Predictions of a model fitted to DFT:

When a film of cubic Ta (111) on cubic AlAs (110) is calculated with ML-r²SCAN+rVV10 (remark: this method failed a lab check), the W_sep is 2.74 J/m2.
When a film of cubic CsH (100) on tetragonal Ta5Si3 (101) is calculated with ML-r²SCAN+rVV10 (remark: this method failed a lab check), the W_sep is 1.41 J/m2.
We ran ML-r²SCAN+rVV10 on Fm-3m Cu(100) on Fm-3m SnF3(100) (remark: this method failed a lab check) and found that its W_sep is 0.53 J/m2.
We ran ML-r²SCAN+rVV10 on a film of cubic CaS (100) on tetragonal Cu2S (102) (remark: this method failed a lab check) and found that its W_sep is 0.74 J/m2.
When a film of rhombohedral KLaO2 (0001) on hexagonal MoTe2 (0001) is calculated with ML-r²SCAN+rVV10 (remark: this method failed a lab check), the W_sep is 0.25 J/m2.
We ran ML-r²SCAN+rVV10 on F-43m ZnSe(110) on C2/c Y2SiO5(11-1) (remark: this method failed a lab check) and found that its W_sep is 0.79 J/m2.
We ran ML-r²SCAN+rVV10 on a film of cubic RbH (100) on tetragonal BaTiO3 (100) (remark: this method failed a lab check) and found that its W_sep is 1.80 J/m2.
We ran ML-r²SCAN+rVV10 on a film of TaN (11-20) [P-62m] on tetragonal CuGaS2 (110) (remark: this method failed a lab check) and found that its W_sep is 0.66 J/m2.
We ran ML-r²SCAN+rVV10 on a film of cubic CaO (100) on hexagonal MoTe2 (0001) (remark: this method failed a lab check) and found that its W_sep is 0.39 J/m2.
When P21/m In6S7(100) on I4/mmm Y2BiO2(103) is calculated with ML-r²SCAN+rVV10 (remark: this method failed a lab check), the W_sep is 0.97 J/m2.
When a film of orthorhombic PtGeSe (010) on cubic Ge (100), coincidence cell 3 is calculated with ML-r²SCAN+rVV10 (remark: this method failed a lab check), the W_sep is 1.36 J/m2.
We ran ML-r²SCAN+rVV10 on a film of cubic TiN (100) on cubic Nb (110) (remark: this method failed a lab check) and found that its W_sep is 2.77 J/m2.
When Fm-3m Cu(111) on P212121 Ag2SiO3(010), fit 2 is calculated with ML-r²SCAN+rVV10 (remark: this method failed a lab check), the W_sep is 1.82 J/m2.
When P-6m2 GaSe(0001) on Fddd RuAl2(101) is calculated with ML-r²SCAN+rVV10 (remark: this method failed a lab check), the W_sep is 0.50 J/m2.
When a film of cubic ZnSe (110) on trigonal Mg4Ta2O9 (0001) is calculated with ML-r²SCAN+rVV10 (remark: this method failed a lab check), the W_sep is 0.44 J/m2.
We ran ML-r²SCAN+rVV10 on P41212 Ti5Si4(101) on Pnma Ca2Ge(011) (remark: this method failed a lab check) and found that its W_sep is 1.88 J/m2.